ML estimates for materials that may not exist:

## C1 Ca1 Si2 W2 (P4/mmm, no. 123), point defect V_{C} (q = 0), C-rich
ML-r2SCAN results
formation enthalpy: 0.74 eV

## a-In0.63Hf0.37O1.685
ML-r2SCAN+rVV10 results
remark: a learned potential made the glass
volumetric mass density: 7.86 g cm⁻³

## B3 C2 Fe1 Li3 V2 (R3m, no. 160)
ML-r2SCAN results
ΔE_f: -0.36 eV per atom

## Ac1 Hg1 I1 O6 (P312, no. 149), point defect V_{Ac} (q = 0), Ac-rich
ML-r2SCAN results
formation enthalpy: 13.95 eV

## In0.0625Ga0.9375P0.125Sb0.875/Ga0.6875In0.3125Sb heterojunction grown on InP(110)
ML-HSE06 + SOC results
remark: this method failed a lab check
barrier height for holes going from In0.0625Ga0.9375P0.125Sb0.875 to In0.3125Ga0.6875Sb: -0.26 eV

## Pu1 Rb2 S6 Y2 (C2/m, no. 12)
ML-r2SCAN results
high-frequency dielectric constant: 4.68

## Al6 Ba5 O14 (P21/c, no. 14), point defect O_{i}
ML-r2SCAN with HSE06 band edges results
remark: further charges may be stable
E(1+/0) - E_VBM: 0.70 eV

## MgZn2S3 (Immm), (130) surface
ML-r2SCAN results
VBM depth below vacuum: 5.54 eV

## Hg1 Pb26 S27 (Fm-3m, no. 225)
ML-r2SCAN+rVV10 results
valence-band hole effective mass: 0.223 m_0

## a-Sn0.27Ga0.27Zn0.26In0.2O1.505
ML-r2SCAN+rVV10 results
remark: a learned potential made the glass
per-atom formation energy: -1.79 eV per atom

## Ni3Sn4/Si(110) interface, with segregated Li
ML-r2SCAN results
interfacial energy per unit area (γ_int): 0.51 J m⁻²

## amorphous As10Sb90
ML-r2SCAN+D3 results
remark: a learned potential made the glass
estimated band gap (tail states excluded): 1.07 eV

## dizirconium silicide (Zr2Si) (I4/mcm, no. 140), (411) surface plane
ML-r2SCAN results
surface energy per unit area: 2.20 J m⁻²

## CaSe (Fm-3m), N on Se's site
ML-HSE06 results
remark: further charges may be stable
E(0/1-) - E_VBM: 0.93 eV

## amorphous Sb65Al24W11 oxide
ML-r2SCAN+rVV10 results
remark: a learned potential made the glass
tensile modulus: 84 GPa

## Br6 Cu2 Pu1 (P21/c, no. 14)
ML-r2SCAN+U+rVV10 results
effective mass of electrons: 16.5 m_0

## dirhodium trisulfide (Rh2S3) (Pnma, no. 62), point defect V_{S} (q = 0), S-rich
ML-r2SCAN results
formation enthalpy: 2.39 eV

## MgSc2S4 (Fd-3m)
ML-r2SCAN results
remark: without LO-TO splitting
top zone-centre optical mode: 378 cm^-1

## P-43m Cu3NbSe4(110) on Fm-3m K2Se(110)
ML-r2SCAN+rVV10 with HSE06 band edges results
barrier height for holes going from Cu3NbSe4 to K2Se: 0.21 eV

## In0.3125Ga0.6875As0.8125Sb0.1875/Ga0.5In0.5As heterojunction grown on Si0.3125Ge0.6875(001)
ML-HSE06 + SOC results
remark: this method failed a lab check
barrier height for holes going from In0.3125Ga0.6875As0.8125Sb0.1875 to In0.5Ga0.5As: 0.25 eV

## O3 Ti1 V1(01-12) surface (R-3, no. 148)
ML-r2SCAN results
adsorption energy E_ads of O at the r2SCAN level: -0.88 eV

## Al3 Au1 (P-3c1, no. 165)
ML-r2SCAN results
bulk modulus K: 102 GPa

## As2 Ca1 Eu1 Ni4 Sb2(01-15) surface (R3m, no. 160)
ML-r2SCAN results
vacuum work function: 3.99 eV

## Hf1 Rh1 Sb1 (R-3m, no. 166)
ML-r2SCAN results
κ_L (avg., isotopically pure, 300 K, r2SCAN-BTE): 14.6 W/m-K